# Machine-learning estimates

| Crystal | Method | Remark | n-type barrier height [eV] |
|---|---|---|---|
| BeCu on top of Si(110) | ML-r2SCAN with HSE06 band edges | this method failed a lab check | 0.50 |
| HfRh3 on top of AlGaSb2(110) | ML-r2SCAN with HSE06 band edges | this method failed a lab check | 0.52 |
| IrSn2 on top of 3C-SiC(110) | ML-r2SCAN with HSE06 band edges | this method failed a lab check | 0.73 |
| WIr on top of CdSe(0001) | ML-r2SCAN with HSE06 band edges | this method failed a lab check | -0.36 |
| V3Ge on top of c-BN(001) | ML-r2SCAN with HSE06 band edges | this method failed a lab check | 3.24 |
| HfRh3 on top of BAs(001) | ML-r2SCAN with HSE06 band edges | this method failed a lab check | 1.35 |
| PdSn4 on top of GaSb(100) | ML-r2SCAN with HSE06 band edges | this method failed a lab check | 0.40 |
| HfPt3 on InP(001) | ML-r2SCAN with HSE06 band edges | this method failed a lab check | 0.41 |
| LaCu2 on top of Si(110) | ML-r2SCAN with HSE06 band edges | this method failed a lab check | 0.47 |
| Pd2As on top of InGaP2(110) | ML-r2SCAN with HSE06 band edges | this method failed a lab check | 0.96 |
| LaC2 on Ge(001) | ML-r2SCAN with HSE06 band edges | this method failed a lab check | 0.34 |
| VNi2Ga on top of SiGe(110) | ML-r2SCAN with HSE06 band edges | this method failed a lab check | 0.60 |